Output of a DFT surrogate for possibly hypothetical materials:

ML-DFT (r2SCAN) gives C2H2BNF4 (space group No. 4) an ε∞ of 2.00. an ML model of a learned potential predicts that amorphous silicon yttrium oxynitride (Si0.71Y0.29O1.396N0.306) has a mass density (ρ) of 3.31 g/cm^3. ML-r²SCAN+rVV10 gives GeAsSe(001) with a LuNbO4(010) overlayer (remark: this method failed a lab check) a work of separation of 0.40 J m⁻². ML-DFT (r2SCAN) predicts that NdTmS3 (space group P21/m) has a hole effective mass mp* of 0.73 m_e. ML-DFT (r2SCAN) predicts that amorphous aluminum silicon oxynitride (Al0.51Si0.49O1.269N0.317) (remark: a learned potential made the glass) has a formation energy of -2.58 eV/atom. ML-DD-RSH-CAM predicts that a vacancy on the S sublattice in Zn4BaS5 (space group No. 119) (remark: further charges may be stable) has a (0/1−) acceptor level above the valence band of 3.26 eV. ML-DFT (r2SCAN) predicts that Na2La2EuRuO7 (space group No. 14) has a ΔEf of -2.64 eV/atom. ML-r²SCAN+rVV10 with HSE06 band edges predicts that a La2SiO5(010)/KI(100) junction has an Ev(La2SiO5) - Ev(KI) of -0.82 eV. ML-r²SCAN on a learned potential's paths predicts that vacancy-mediated Zn self-diffusion in Zn3Ga6Si2C4N (space group No. 12) (path: the easiest) has a diffusion energy barrier of 0.92 eV. ML-r²SCAN+U+rVV10 gives NbCl3 (space group No. 107) a ΔEf of -1.48 eV/atom. ML-hybrid DFT (HSE06) predicts that RbNa2Cd4BrCl10 (space group No. 123) has an estimated E_gap of 3.37 eV. ML-DFT (PBEsol) gives Zn3AlSb3 (space group Pmn21) an intrinsic resistivity at 300 K of 48 μΩ cm. ML-DFT (r2SCAN) predicts that Y5PdTe4(001) surface (space group No. 87) has an E_vac − EF of 3.16 eV. ML-r²SCAN on a learned potential's paths gives vacancy-mediated O self-diffusion in GaTaO4 (space group No. 13) (ion charge: -2, path: the easiest) a diffusion energy barrier of 1.36 eV. ML-hybrid DFT (HSE06) gives a vacancy on the S sublattice in BaP2TeS8 (space group No. 58) (remark: further charges may be stable) a (1+/0) donor level above the valence band of 0.67 eV. ML-DFT (r2SCAN) gives Li in Ir at 750 K a free energy of grain boundary segregation of -0.35 eV.